formula & functional & remark & predicted E$_{gap}$ (incl. tail states) [eV] \\
\hline
amorphous Si-La-O-N (cation ratio Si:La = 85:15, N/(N+O) = 0.32) & ML-HSE06 hybrid DFT & a learned potential made the glass & 4.5 \\